Properties predicted by machine learning:

Within ML-r²SCAN+rVV10, monolayer BiOBr on Cu(100) is found to have a unrelaxed work of separation of 0.5 J/m².
Within ML-r²SCAN with HSE06 band edges, the ZrCr2–AlN(000-1) interface (remark: this method failed a lab check) is found to have an electron barrier of 1.7 eV.